Ca₃Nb₂O₈ (space group C2); ML-r2SCAN+rVV10, quasi-harmonic to first order; mean linear thermal expansion at 300 K by r2SCAN: 9.6 10⁻⁶/K
SrMg3In (space group P63mc); ML-r2SCAN, quasi-harmonic to first order; mean linear thermal expansion at 300 K by r2SCAN: 19.7 10⁻⁶/K
La₃Rh₂As₂O₄ (space group I4/mmm); ML-r2SCAN, quasi-harmonic to first order; mean linear thermal expansion at 300 K by r2SCAN: 11.1 10⁻⁶/K
YInSi₂O₇ (space group C2/c); ML-r2SCAN, quasi-harmonic to first order; mean linear thermal expansion at 300 K by r2SCAN: 3.0 10⁻⁶/K
Y₃RhO (space group Cmcm); ML-DFT-r2SCAN; mean linear thermal expansion at 300 K: 11.9 ppm/K
Al₂Ni₁₆RuPt₁₅ (space group Amm2); ML-r2SCAN, quasi-harmonic to first order; mean linear thermal expansion at 300 K by r2SCAN: 10.0 10⁻⁶/K
Mg₃Ta₆O₁₁ (space group P3̄m1); ML-r2SCAN, quasi-harmonic to first order; mean linear thermal expansion at 300 K by r2SCAN: 5.2 10⁻⁶/K
Mg₂HgN₂ (space group I4/mmm); ML-r2SCAN, quasi-harmonic to first order; mean linear thermal expansion at 300 K by r2SCAN: 11.6 10⁻⁶/K
Ba₂Nb₂Si (space group P4₂/mnm); ML-r2SCAN, quasi-harmonic to first order; mean linear thermal expansion at 300 K by r2SCAN: 12.3 10⁻⁶/K
TaN (space group Fm3̄m); ML-DFT-r2SCAN; mean linear thermal expansion at 300 K: 7.9 ppm/K
Y₄Co₃Al₁₆ (space group P4/mmm); ML-r2SCAN, quasi-harmonic to first order; mean linear thermal expansion at 300 K by r2SCAN: 10.3 10⁻⁶/K
Sr₂SiO₄ (space group P2₁/c); ML-r2SCAN, quasi-harmonic to first order; mean linear thermal expansion at 300 K by r2SCAN: 11.2 10⁻⁶/K